# Neural-network predictions for materials that may not exist

As2S3 [C2/m] by ML-r2SCAN+rVV10 → mean electron mass 0.33 electron masses
Cs2Pu2ZrSe6 [P-1, no. 2] by ML-r2SCAN+rVV10 → mean electron mass 11.1 electron masses
Cs2RbMn(CN)6 [P21/c, no. 14] by ML-DFT (r2SCAN) → mean electron mass 23.8 electron masses
AsPO3 [C2, no. 5] by ML-r2SCAN+rVV10 → mean electron mass 1.36 electron masses
NiFe2SiO6 [Cmcm, no. 63] by ML-r2SCAN+U → mean electron mass 11.2 electron masses
Ga2S3 [P-31m, no. 162] by ML-r2SCAN+rVV10, without spin-orbit coupling, over all directions → mean electron mass 0.36 electron masses
Ba5Si8O21 [R3c, no. 161] by ML-r2SCAN+rVV10 → mean electron mass 0.51 electron masses
Li3NbO4 [C2/m, no. 12] by ML-DFT (r2SCAN) → mean electron mass 1.64 electron masses
AgPt(SO4)2 [C2/m] by ML-DFT (r2SCAN) → mean electron mass 3.1 electron masses
WSb2O6 [Pmn21, no. 31] by ML-r2SCAN+U → mean electron mass 1.41 electron masses
Sr2Zn3Hg2O6 [C222, no. 21] by ML-DFT (r2SCAN) → mean electron mass 0.59 electron masses
Cs2Cu2(SO4)3 [P213, no. 198] by ML-DFT (r2SCAN) → mean electron mass 23.0 electron masses
TbY2Ag3Pb3Se6S3 [C2/m, no. 12] by ML-DFT (r2SCAN) → mean electron mass 0.51 electron masses
Ca4N2S [Cmcm] by ML-DFT (r2SCAN) → mean electron mass 0.48 electron masses
Mg3(PO4)2·H2O [C2/c, no. 15] by ML-DFT (r2SCAN) → mean electron mass 0.48 electron masses
RbCr3O8 [C2/m, no. 12] by ML-r2SCAN+U → mean electron mass 4.9 electron masses
C10H8ClMnHf3O2 [P-1, no. 2] by ML-r2SCAN+rVV10 → mean electron mass 7.4 electron masses
C4H16Cl6P2Ti [Pnnm, no. 58] by ML-r2SCAN+rVV10 → mean electron mass 15.5 electron masses
Sr2BaIn2As4 [C2/m, no. 12] by ML-r2SCAN+rVV10 → mean electron mass 0.263 electron masses
LaV2Au7Se4S4 [P21, no. 4] by ML-DFT (r2SCAN) → mean electron mass 3.3 electron masses
ThRaCl6 [P-31c, no. 163] by ML-r2SCAN+rVV10 → mean electron mass 26.5 electron masses
AuTeI [P1] by ML-r2SCAN+rVV10 → mean electron mass 0.46 electron masses
MnGe2I3Cl3 [P-1] by ML-r2SCAN+U+rVV10 → mean electron mass 0.58 electron masses
Nd6Mg3GeSe14 [P3, no. 143] by ML-DFT (r2SCAN) → mean electron mass 0.86 electron masses